Surrogate-model predictions

formula; functional; remark; interface separation energy [J/m^2]
NdScO3(101) [Pnma]/Ba2ZrO4(001) [I4/mmm]; surrogate r²SCAN+rVV10; -; 1.8
Fd-3m HfW2(111) on Fm-3m Rb2Te(111); surrogate r²SCAN+rVV10; this method failed a lab check: work of separation; 0.8
Ta(110) [Im-3m]/NaYS2(0001) [R-3m]; surrogate r²SCAN+rVV10; this method failed a lab check: work of separation; 0.3
Al(111) [Fm-3m]/CoGe(110) [C2/m]; surrogate r²SCAN+rVV10; -; 3.4
ScSe(100) [Fm-3m]/Ni3Se2(10-11) [R32]; surrogate r²SCAN+rVV10; -; 1.3
AlInP2(001) [P-4m2] [zincblende (100)]/InGaAs2(100) [P-4m2] [zincblende (110)]; surrogate r²SCAN+rVV10; -; 0.7
Pd2Ge(10-10) [P-62m]/V2AlC(0001) [P63/mmc]; surrogate r²SCAN+rVV10; -; 4.2
Ac(100) [Fm-3m]/Cr2AlC(0001) [P63/mmc]; surrogate r²SCAN+rVV10; -; 2.7